Approximate values from a learned model for materials that may not exist.

When an InGaSb (In fraction 0.1875)/AlGaSb (Al fraction 0.1875) heterostructure, pseudomorphic on GaSb(110) is calculated with ML-HSE06+SOC (remark: this method failed a lab check), the barrier height for holes going from In0.1875Ga0.8125Sb to Al0.1875Ga0.8125Sb is 0.16 eV.
When HfLa2LiS5 (space group Cmc2_1) is calculated with ML-r2SCAN, the B0 is 72 GPa.
We ran ML-HSE06 on ScAl2CON (space group P63mc) and found that its high-frequency dielectric constant ε∞ is 5.78.
When interstitial H in Bi2Se2S (space group R-3m) is calculated with ML-HSE06 (remark: further charges may be stable), the (+1/0) defect level above the top of the valence band is 0.81 eV.
We ran ML-r2SCAN+rVV10 on double-layer As2S3 (remark: this method failed a lab check) and found that its ideal work of separation is 0.261 J/m2.
We ran ML-HSE06 on the (001) surface of CaMnO3 (space group P-1) (from the bulk band edges) and found that its valence band maximum below the vacuum level is 6.03 eV.
We ran ML-HSE06 on glassy Al0.7Si0.12Y0.09Ta0.09O1.65 (remark: a learned potential made the glass) and found that its estimated band gap Eg including band-tail states is 5.29 eV.
We ran ML-r2SCAN on the V_Fe^{0} defect in FeNb2Ni (space group Fm-3m) (Fe-rich) and found that its E_form is 1.34 eV.
When Ni21Ag3Hg7O29 (space group P21/c) is calculated with ML-r2SCAN, the estimated band gap Eg is 0.00 eV.
When BaN4O4Si4Sr (space group P3m1) is calculated with ML-r2SCAN, the effective mass (holes) is 2.02 m0.
When MnO3Tc (space group R-3) is calculated with ML-r2SCAN+U (remark: without LO-TO splitting), the highest Γ-point phonon frequency is 656 cm^-1.
We ran ML-r2SCAN on the (011) surface of Li11Mg8N13Si2Sr2 (space group I222) and found that its valence band maximum below the vacuum level is 2.94 eV.
We ran ML-r2SCAN with HSE06 band edges on the Cu_Na defect in Cu2HNaO9Si3 (space group P-1) (optimal growth conditions for forming the defect) (remark: further charges may be stable) and found that its formation energy with the Fermi level at midgap is 0.59 eV.
When a La0.5Bi0.5InO3/BiScO3 heterostructure, pseudomorphic on NdScO3(001) is calculated with an ML model of a dielectric-dependent hybrid+SOC (remark: this method failed a lab check), the barrier height for holes going from La0.5Bi0.5InO3 to BiScO3 is -0.09 eV.
We ran ML-r2SCAN+rVV10 on P2Ru2S (space group P-3m1) and found that its modulus of rigidity is 76 GPa.
When Hf dissolved in Cu at 900 K is calculated with ML-r2SCAN, the grain boundary segregation free energy is -0.82 eV.
When the (001) surface of AgAlMg2Se4 (space group I-42m) (from the bulk band edges) is calculated with ML-r2SCAN+rVV10, the valence band maximum below the vacuum level is 7.22 eV.
When a largely disordered MoPb/amorphous HfO2 gate stack, with 4.5 interfacial O atoms per nm² is calculated with ML-r2SCAN (remark: a learned potential made the glass; this method failed a lab check), the metal gate effective work function is 4.55 eV.
We ran ML-r2SCAN+rVV10 on the cubic TiN(100)/rhombohedral CuInO2(01-12) interface (remark: this method failed a lab check) and found that its work of separation W_sep is 1.50 J/m2.
We ran ML-HSE06 on GaMgO4Y (space group P2_1/m) and found that its estimated band gap Eg is 4.90 eV.
We ran ML-r2SCAN on FeZr2N4 (space group Fd-3m) and found that its modulus of rigidity is 89 GPa.
We ran ML-r2SCAN on B dissolved in Co at 800 K and found that its grain boundary segregation free energy is -1.43 eV.
We ran ML-r2SCAN+rVV10 on glassy Al0.67B0.2Ti0.13O1.57 (remark: a learned potential made the glass) and found that its volumetric mass density is 3.07 g/cm^3.
We ran ML-r2SCAN on CCo2NiZn (space group P4/mmm) and found that its ħω_p is 1.89 eV.